Crystal & Space group & System & Theory & Remark & Result \\
\hline
SrBaGeO4 & P63, no. 173 & - & ML-DFT-r2SCAN & - & high-frequency polarizability α_∞ 12.0 Å³ per formula unit \\
KBeBO3 & P-6 & - & ML-r2SCAN+U and HSE06 & - & highest piezoelectric harvester figure of merit 0.39 GPa \\
amorphous 35.8Al2O3–54HfO2–10.2Nb2O5 (mol%) & - & - & ML-r2SCAN with HSE06's shift & a learned potential made the glass; this method failed a lab check & real part of the refractive index at 633 nm 1.954 \\
SrZrMn3SbRu2 & Cmcm, no. 63 & - & ML-DFT-r2SCAN & - & theoretical density 7.08 g/cm³ \\
BaSr3Sb8O24 & P63/mcm & at 300 K & ML-DFT-r2SCAN & - & lattice thermal conductivity at a grain size of 100 nm 2.80 W/mK \\
Hg3Ca3SbAsI6 & P3, no. 143 & - & ML-r2SCAN+rVV10 & - & predicted E_g (direct) 1.63 eV \\
KZn2LaO3Br2 & R32, no. 155 & - & ML-r2SCAN shifted to the HSE06 gap & - & index of refraction n for 589 nm light 1.78 \\
Ga4Ni2CoLa & R-3m, no. 166 & - & ML-DFT-r2SCAN & - & spectral reflectance R(λ) at 633 nm 50.8 % \\
AgTaP4O13 & P212121, no. 19 & beryllium interstitial defect & ML-r2SCAN, against HSE06's band edges & - & deepest defect level measured from the nearest band edge 1.51 eV \\
Mg2Ge2As3P & C2 & - & ML-r2SCAN+rVV10 and r2SCAN & - & abs(d_h) 0.22 pC/N \\
Al2Cs5B3Se15 & Cc, no. 9 & - & ML-DFT-HSE06 & - & predicted minimum direct band gap with spin-orbit coupling 2.77 eV \\
Pt2Zn3Sr2Ba4S & Cm, no. 8 & - & ML-r2SCAN+rVV10 & - & absorptive part of the interband relative permittivity at 2 eV 8.1 \\
S12H16CrN2O8 & C2/m, no. 12 & - & ML-r2SCAN+rVV10 & - & m_h* (DOS) 9.2 mₑ \\
NH4Sb4F13 & I-4 & - & ML-DFT-r2SCAN & - & cohesion energy 3.65 eV/atom \\
In0.1875Ga0.8125As0.1875P0.8125/In0.625Al0.25Ga0.125P on GaAs(001) & - & - & ML-HSE06 with spin–orbit coupling & - & predicted band gap E_g of In0.625Al0.25Ga0.125P 2.11 eV \\
ordered K0.5Na0.5BiSe2 & P2/m, no. 10 & - & ML-r2SCAN+rVV10 & - & mean atomic volume 28.4 A^3/atom \\
C5HBr4N & Pnma & - & ML-r2SCAN with spin–orbit coupling & - & band gap E_g including spin-orbit coupling (r2SCAN) 3.23 eV \\
PdIr2Ge & Immm, no. 71 & - & ML-DFT-r2SCAN & - & SOC-corrected formation energy -0.07 eV/atom \\
AlScCa2O5 & Ima2, no. 46 & - & ML-DFT-r2SCAN & - & phonon free energy F_ph(298 K) 45 meV atom⁻¹ \\
MgHgCsF6 & C2, no. 5 & - & ML-DFT-HSE06 & - & predicted E_g (direct) 2.05 eV \\
RhPdS4 & C2/m, no. 12 & - & ML-r2SCAN+rVV10 & - & DOS at the Fermi level 0.298 per eV per atom \\
ordered Cs0.5Rb0.5Au & Amm2, no. 38 & - & ML-DFT-r2SCAN & - & incompressibility K 16 GPa \\
Ra2Zn(BO3)2 & R-3m & - & ML-DFT-r2SCAN & - & sub-gap reflectivity R 0.091 \\
RhBiTa2Ba4O12 & C2/c, no. 15 & - & ML-DFT-r2SCAN & - & splitting of the top two valence bands 0.004 eV \\